A fitted model's guesses for materials that may not exist (not first-principles results):

When the (01-14) facet of Ti6Sn2N in P-3m1, no. 164 is calculated with an ML model of the study of adsorption in HSE06 (starting from r2SCAN's structures), the hydrogen adsorption energy calculated with the HSE06 hybrid functional is -1.4 eV.

When the (111) facet of IrNb3 in Pm-3m, no. 221 is calculated with an ML model of the study of adsorption in HSE06 (starting from r2SCAN's structures), the chlorine adsorption energy calculated with the HSE06 hybrid functional is -2.6 eV.

We ran an ML model of the study of adsorption in HSE06+D4 (starting from r2SCAN's structures) on the (123) facet of Ba2WNi2As3 in Immm, no. 71 and found that its E_ads of CO (HSE06+D4) is -2.0 eV.

We ran ML-RPBE on the (110) surface of LaNiSb in F-43m and found that its DFT (RPBE) adsorption energy for H* is -0.6 eV.

When the (101) facet of La3LiO in Imma, no. 74 is calculated with ML-RPBE, the DFT (RPBE) adsorption energy for H* is -0.8 eV.

When the (10-110) facet of Y2InGa2F15 in R-3c, no. 167 is calculated with ML-RPBE, the DFT (RPBE) adsorption energy for O* is 2.9 eV.

When the (130) facet of Hf3BiN in Cmcm, no. 63 is calculated with ML-RPBE, the RPBE Ead(OH) is -2.0 eV.

When the (100) facet of CaCeZn4Rh in F-43m, no. 216 is calculated with ML-r2SCAN, the r2SCAN-calculated hydrogen adsorption energy ΔE_H is -0.6 eV.

When the (100) facet of LiTi2O4 in Fd-3m, no. 227 is calculated with an ML model of the study of adsorption in HSE06+D4 (starting from r2SCAN's structures), the E_ads of OH (HSE06+D4) is -1.6 eV.

When the (11-20) surface of Mn4SnBi3 in P63/mmc is calculated with ML-RPBE, the DFT (RPBE) adsorption energy for O* is -0.6 eV.

We ran ML-RPBE on the (0001) facet of SrYNpO6 in P-31c, no. 163 and found that its RPBE Ead(OOH) is 4.4 eV.

We ran ML-RPBE on the (112) facet of Y3Sc9Zn4Pd20 in I4/mmm, no. 139 and found that its DFT (RPBE) adsorption energy for H* is -0.4 eV.

When the (131) facet of SrPdSi2 in Cmcm, no. 63 is calculated with ML-RPBE, the RPBE Ead(CH3) is 0.5 eV.

We ran an ML model of the study of adsorption in HSE06+D4 (starting from r2SCAN+rVV10's structures) on the (211) surface of Nb8Al3Si2Ge3 in P4/mmm and found that its E_ads of CO (HSE06+D4) is -2.4 eV.

We ran an ML model of the study of adsorption in HSE06 (starting from r2SCAN's structures) on the (100) facet of BaTaO3 in Pm-3m, no. 221 and found that its sulfur adsorption energy calculated with the HSE06 hybrid functional is -2.5 eV.

We ran ML-r2SCAN on the (100) facet of Ta3Cr3C in Fd-3m, no. 227 and found that its r2SCAN-calculated hydrogen adsorption energy ΔE_H is -1.3 eV.

When the (110) facet of Ir3Sn3Ge4 in Im-3m, no. 229 is calculated with ML-RPBE, the RPBE Ead(CO) is -1.4 eV.

We ran ML-r2SCAN on the (111) surface of Ni2VAu in Fm-3m and found that its r2SCAN-calculated hydrogen adsorption energy ΔE_H is -0.6 eV.

We ran an ML model of the study of adsorption in HSE06+D4 (starting from r2SCAN's structures) on the (11-2) facet of Hf2TiO6 in C2/m, no. 12 and found that its hydrogen adsorption energy E_ads at the HSE06-D4 level is 0.3 eV.

We ran ML-RPBE on the (131) facet of Re5B6 in Cmmm, no. 65 and found that its DFT (RPBE) adsorption energy for N* is -0.9 eV.

We ran ML-BEEF-vdW, on RPBE's structures on the (12-31) facet of Zr7Ru6Cr8 in P6/m, no. 175 and found that its adsorption energy ΔE_H calculated with the BEEF-vdW functional is -0.9 eV.

We ran ML-RPBE on the (111) facet of UFeIr2 in P4/mmm, no. 123 and found that its DFT (RPBE) adsorption energy for Cl* is -1.4 eV.

We ran an ML model of the study of adsorption in HSE06 (starting from r2SCAN's structures) on the (101) facet of PbPt2In2 in Pmmn, no. 59 and found that its hydrogen adsorption energy calculated with the HSE06 hybrid functional is -0.3 eV.

When the (101) facet of Ti2Al5Ge in P-4m2, no. 115 is calculated with an ML model of the study of adsorption in HSE06 (starting from r2SCAN+rVV10's structures), the oxygen adsorption energy calculated with the HSE06 hybrid functional is -1.9 eV.